Estimated by a model fitted to DFT

monoclinic SrGa₄O₇ (001)/rhombohedral Ba₂PCl (101̄4) stack by ML-estimated r2SCAN+rVV10 → separation work 0.98 J m-2
face-centered cubic Rh (111)/orthorhombic MoGe₂ (001) stack by ML-estimated r2SCAN+rVV10 → separation work 4.31 J m-2
hexagonal BeO (101̄0)/tetragonal TmOI (001) stack by ML-estimated r2SCAN+rVV10 → separation work 0.27 J m-2
interface between Rh (111) and Mo-terminated Mo₃Si (110) (A15 type) by ML-estimated r2SCAN+rVV10 (remark: this method has passed no lab check, and failed one on pairs that react) → ideal work of separation (W_sep) 5.16 J m-2
P-3m1 Zr5Te6(10-11) on P-3m1 Ag2F(01-11) by ML-estimated r2SCAN+rVV10 → separation work 1.26 J m-2
Pu2C3-type Y₂C₃ (100)/3C-Ag (100) stack by ML-estimated r2SCAN+rVV10 → separation work 1.59 J m-2
P63/mmc MoTe2(0001) on P42/ncm AuBr(001) by ML-estimated r2SCAN+rVV10 → separation work 0.24 J m-2
I4/mmm Ba4As2O(001) on Fm-3m PbTe(100) by ML-estimated r2SCAN+rVV10 → separation work 0.75 J m-2
cubic Pd₃Sn (111)/cubic MgAg (111) stack by ML-estimated r2SCAN+rVV10 → separation work 2.44 J m-2
rutile-type RuO₂ (110)/hexagonal MoC (101̄0) stack by ML-estimated r2SCAN+rVV10 → separation work 2.44 J m-2
P42/mnm CrO2(100) on Pm-3m CuAu3(100) by ML-estimated r2SCAN+rVV10 → separation work 1.62 J m-2
interface between CoAl (110) and TiSi-terminated Ti₅Si₃ (101̄1) (Mn5Si3 type) by ML-estimated r2SCAN+rVV10 (remark: this method has passed no lab check, and failed one on pairs that react) → ideal work of separation (W_sep) 3.44 J m-2
tetragonal Ba₃In₂O₆ (001)/tetragonal AgIn₅Se₈ (001) stack by ML-estimated r2SCAN+rVV10 → separation work 0.46 J m-2
Im-3m Nb(100) on Fm-3m LiBr(100) by ML-estimated r2SCAN+rVV10 (remark: this method failed a lab check: work of separation) → separation work 0.71 J m-2
P-3m1 Ti2O(10-10) on C2/m Ni3Sn4(001) by ML-estimated r2SCAN+rVV10 → separation work 3.68 J m-2
orthorhombic Sr₃As₄ (110)/tetragonal Ba₃In₂O₆ (001) stack by ML-estimated r2SCAN+rVV10 → separation work 0.77 J m-2